Machine-learning estimates, not calculations

- hexagonal WC (101̄0)/body-centered tetragonal In (101) interface: estimated r2SCAN+rVV10 work of separation per unit area 1.86 J/m2
- Cmce Ga(100) on P63/mmc BN(0001): estimated r2SCAN+rVV10 (remark: this method failed a lab check: work of separation) work of separation per unit area 0.34 J/m2
- R-3m As(0001) on Fm-3m KI(110): estimated r2SCAN+rVV10 (remark: this method failed a lab check: work of separation) work of separation per unit area 0.22 J/m2
- Pnma NiSi(111) on P63/mmc Hf2S(0001): estimated r2SCAN+rVV10 work of separation per unit area 4.7 J/m2
- Pm-3m TbZn(100) on R-3m Tl2O(0001): estimated r2SCAN+rVV10 (remark: this method failed a lab check: work of separation) work of separation per unit area 1.51 J/m2
- hexagonal Cr₂AlC (0001)/tetragonal Ca₄Sb₂O (001) interface: estimated r2SCAN+rVV10 (remark: this method failed a lab check: work of separation) work of separation per unit area 1.69 J/m2
- Pb(111) on OsO2(110) (rutile structure): estimated r2SCAN+rVV10 (remark: this method has passed no lab check, and failed one on pairs that react) interface separation energy 1.36 J/m2
- cubic HoTe (100)/cubic ZrMo₂ (100) interface: estimated r2SCAN+rVV10 work of separation per unit area 2.24 J/m2